{"formula": "orthorhombic GaPd5Sc6", "sg": "Cmmm, #65", "xc": "ML-DFT (r2SCAN)", "predicted electronic band gap [eV]": 0.00}
{"formula": "monoclinic Pd3Ni12CeSr3", "sg": "Pm, #6", "xc": "ML-DFT (r2SCAN)", "predicted electronic band gap [eV]": 0.00}